Calculated results with some random noise added

approximate HSE06 run on wurtzite GaN in #186, C dopant on a Ga site neighboring a Sc dopant on a Ga site finished: Eb (positive if bound) for C(Ga)^• + Sc(Ga)^× ⇌ (C(Ga)-Sc(Ga))^• = 0.33 eV
approximate HSE06 run on HfO2 in P21/c, In migration by the interstitial mechanism, monoclinic, charge +1 finished: migration energy for two-dimensional diffusion in the (1 0 0) plane = 1.9 eV
approximate HSE06 run on monoclinic ZrO2 in P21/c, N on O's site next to Ta on Zr's site finished: Eb (positive if bound) for n-type limit, EF = Ec = 0.22 eV
approximate HSE06 run on 4H-SiC, C-on-Si antisite neighboring interstitial H finished: Eb (positive if bound) for n-type limit, EF = Ec = 1.03 eV
approximate r²SCAN run on hexagonal BN, Ag hopping between interstitial positions, neutral charge state, unpaired electrons: 1 finished: migration energy for two-dimensional diffusion in the (0 0 1) plane = 0 eV
approximate HSE06 run on alpha-quartz SiO2, Mg dopant on a Si site neighboring interstitial F (remark: Mg_Si–F_i(-3) may not be converged; Mg_Si–F_i can rearrange into a lower defect) finished: (2-/3-) charge transition level above the VBM = 4.99 eV
approximate HSE06 run on wurtzite AlN in P63mc, B on Al's site next to Zr on Al's site finished: Eb (positive if bound) for B(Al)^× + Zr(Al)^• ⇌ (B(Al)-Zr(Al))^• = 0.69 eV
approximate HSE06 run on bixbyite In2O3 in Ia-3, Ga on In's site next to Zn on In's site finished: Eb (positive if bound) for neutral defects = 0.09 eV
approximate HSE06 run on tetragonal rutile SnO2, Sb dopant on a Sn site neighboring a Zn dopant on a Sn site finished: Eb (positive if bound) for Sb(Sn)^• + Zn(Sn)′′ ⇌ (Sb(Sn)-Zn(Sn))′ = 1.73 eV
approximate HSE06 run on 2H-MoS2, S vacancy neighboring the S vacancy (remark: v_S–v_S(-3) has its parts in two layers; v_S–v_S(-4) has its parts in two layers; v_S–v_S(-4) may not be converged; at or just beyond a band edge in HSE06) finished: (3-/4-) charge transition level above the VBM = 1.64 eV
approximate r²SCAN run on Al2O3 in R-3c, Hf migration by the interstitial mechanism, corundum, charge +2 finished: Em along [0 0 1] = 2.86 eV
approximate HSE06 run on rhombohedral LaAlO3 in R-3c, F on O's site next to a vacancy of La finished: (2+/1+) charge transition level below the CBM = 5.11 eV
approximate HSE06 run on InGaZnO4 in #10, N dopant on an O site neighboring interstitial H, an ordered alloy (remark: N_O–H_i(+5) may not be converged) finished: (5+/0) charge transition level below the CBM = 3.16 eV
approximate r²SCAN run on rutile GeO2, Be hopping between interstitial positions, 2+ charge state finished: Em along [0 0 1] = 0.97 eV
approximate r²SCAN run on bixbyite Sc2O3, Ru hopping between interstitial positions, 1+ charge state, unpaired electrons: 1 finished: three-dimensional migration energy = 2.03 eV
approximate HSE06 run on CaF2 in #225, native F interstitial neighboring a native F interstitial finished: Eb (positive if bound) for neutral defects = -0.11 eV